Formula & Functional & Remark & Electron Schottky barrier [eV] \\
\hline
CuZn/Si (001) metal-semiconductor junction, with Al segregated at the interface & ML-r²SCAN with HSE06 band edges & this method failed a lab check & 0.5 \\
Ni$_{3}$Ge/c-BN (001) metal-semiconductor junction & ML-r²SCAN with HSE06 band edges & this method failed a lab check & 3.5 \\
NbNi$_{3}$/InAs (110) metal-semiconductor junction & ML-r²SCAN with HSE06 band edges & this method failed a lab check & -0.5 \\
NbB/diamond (111) metal-semiconductor junction & ML-r²SCAN with HSE06 band edges & this method failed a lab check & 4.3 \\
Sc5Sn3 on AlP(001) & ML-r²SCAN with HSE06 band edges & this method failed a lab check & 0.3 \\
MgAu/AlGaN$_{2}$ (10$\bar{1}$0) metal-semiconductor junction & ML-r²SCAN with HSE06 band edges & this method failed a lab check & 2.2 \\
VB/In$_{2}$AsP (110) metal-semiconductor junction & ML-r²SCAN with HSE06 band edges & this method failed a lab check & -0.1 \\
Ag3Sn on O-terminated diamond(110) & ML-r²SCAN with HSE06 band edges & this method failed a lab check & 3.4 \\
SrGe/InGaAs$_{2}$ (001) metal-semiconductor junction & ML-r²SCAN with HSE06 band edges & this method failed a lab check & -0.4 \\
YNi$_{3}$/ZnTe (001) metal-semiconductor junction & ML-r²SCAN with HSE06 band edges & this method failed a lab check & 0.7 \\
YIn3 on BAs(001) & ML-r²SCAN with HSE06 band edges & this method failed a lab check & 1.1 \\
YB$_{12}$/ZnO (0001) metal-semiconductor junction & ML-r²SCAN with HSE06 band edges & this method failed a lab check & -0.7 \\